Machine-learning estimates for known or invented materials.

| compound | symmetry | case | functional | remark | ionization energy [eV] |
|---|---|---|---|---|---|
| K2LiLa(BO3)2 | P1 | (203) surface, from the bulk band edges | ML-HSE | - | 5.6 |
| Mn$_2$BaSb$_2$ | I4/mmm | (101) facet, from the bulk band edges | ML-HSE | - | 4.5 |
| Sn$_2$PO$_4$F | P$\bar{4}$2$_1$m | (100) facet, from the bulk band edges | ML-HSE | - | 6.6 |
| Pt$_2$Mg$_2$S$_6$ | C2/m | (001) facet, from the bulk band edges | ML-HSE | - | 6.6 |
| NiZnBaF$_7$ | P4$_2$/m | (121) facet, from the bulk band edges | ML-r²SCAN+U | - | 8.3 |
| V$_2$MgF$_{12}$ | P31c | (10$\bar{1}$0) facet, from the bulk band edges | ML-HSE | - | 11.9 |
| Cd2ZnTe2Se | Imm2 | (100) surface, from the bulk band edges | ML-r²SCAN+rVV10 | - | 5.6 |
| PbGa2(VO4)2(OH)2 | C2/m | (20-1) surface, from the bulk band edges | ML-HSE | - | 8.2 |
| Mg$_5$Si$_3$Ag$_6$Te$_2$S$_{12}$ | Pc | (010) facet, from the bulk band edges | ML-r²SCAN+rVV10 | - | 5.9 |
| Ag$_4$Hf$_2$S$_6$·4H$_2$O | P2$_1$/c | (011) facet, from the bulk band edges | ML-r²SCAN | - | 5.6 |
| HoTeO$_3$Cl | Pnma | (100) facet, from the bulk band edges | ML-r²SCAN | 4f levels left out | 8.0 |
| Sn$_2$Sr$_3$Li$_4$N$_6$ | C2/m | (11$\bar{1}$) facet, from the bulk band edges | ML-HSE | - | 3.4 |
| ZnNaAs | P6$_3$/mmc | (10$\bar{1}$0) facet, from the bulk band edges | ML-HSE | - | 3.4 |
| LaGaTeO6 | Pna21 | (010) surface, from the bulk band edges | ML-r²SCAN | - | 7.6 |
| VLaO$_4$ | I4$_1$/amd | (001) facet, from the bulk band edges | ML-HSE | - | 8.3 |
| Sr$_2$NBr | R$\bar{3}$m | (0001) facet, from the bulk band edges | ML-r²SCAN | - | 5.4 |
| Ca$_2$Fe(VO$_4$)$_2$·4H$_2$O | P$\bar{1}$ | (001) facet, from the bulk band edges | ML-HSE | - | 6.0 |
| Nd$_3$K$_3$Ge$_3$Se$_4$S$_8$ | P$\bar{3}$ | (0001) facet, from the bulk band edges | ML-r²SCAN | 4f levels left out | 5.2 |
| Ga$_2$S$_3$ | I4$_1$md | (110) facet, from the bulk band edges | ML-r²SCAN+rVV10 | - | 6.3 |
| W$_3$Ra$_5$O$_{14}$ | Cc | (001) facet, from the bulk band edges | ML-HSE | - | 5.0 |
| YF$_3$ | Pm$\bar{3}$m | (110) facet, from the bulk band edges | ML-r²SCAN | - | 10.7 |
| K2ZrAg6P2Se11 | P-1 | (010) surface, from the bulk band edges | ML-r²SCAN | - | 5.0 |
| K15Pa3PtS16 | P42/m | (001) surface, from the bulk band edges | ML-HSE | - | 3.7 |
| SiN2O7 | Pc | (11-2) surface, from the bulk band edges | ML-r²SCAN | - | 8.9 |